# A fitted model's guesses for real and hypothetical materials

With ML-r²SCAN, we obtain for Zr3Mn6Nb4Fe2Sn (C2) an intraband plasma frequency of 1.5 eV. With ML-r²SCAN, we obtain for Tb2Ir2Sn (C2/c) an intraband plasma frequency of 2.6 eV. With ML-r²SCAN, we obtain for Y8C3As2N3 (P-3m1) an intraband plasma frequency of 2.4 eV. With ML-r²SCAN, we obtain for Sc9In3Ge8B4 (Pmmm) an intraband plasma frequency of 3.1 eV. With ML-r2SCAN, from the Fermi surface, we obtain for Sr2Pd2Sn (Fdd2) a ⟨ω_p⟩ of 1.2 eV. With ML-r²SCAN, we obtain for Mg2GaSn (P4/mmm) an intraband plasma frequency of 9.0 eV. With ML-r²SCAN, we obtain for HfCoAl3 (Pnma) an intraband plasma frequency of 3.1 eV. With ML-r²SCAN, we obtain for Sr2SiAl7 (P-4m2) an intraband plasma frequency of 4.6 eV. With ML-r2SCAN+rVV10, we obtain for SrSc2Bi9 (P4/mmm) an intraband plasma frequency of 5.2 eV. Calculations on Mn20GeIr2Ru6 (P1) with ML-r²SCAN yield an intraband plasma frequency of 1.8 eV. With ML-r²SCAN, we obtain for Co4Ni (I4/m) an intraband plasma frequency of 7.1 eV. Calculations on La2Ni3Zn5 (P-4m2) with ML-r²SCAN yield an intraband plasma frequency of 3.9 eV. Calculations on ScMn3Rh4 (Im-3m) with ML-r²SCAN yield an intraband plasma frequency of 4.5 eV. Calculations on Sr2La2Hf5Pd2 (P2/m) with ML-r²SCAN yield an intraband plasma frequency of 2.3 eV. Calculations on Sc4RuAu3 (P4/mmm) with ML-r²SCAN yield an intraband plasma frequency of 5.1 eV. With ML-r2SCAN+rVV10, we obtain for AgAuSe4 (P21/m) an intraband plasma frequency of 0.3 eV.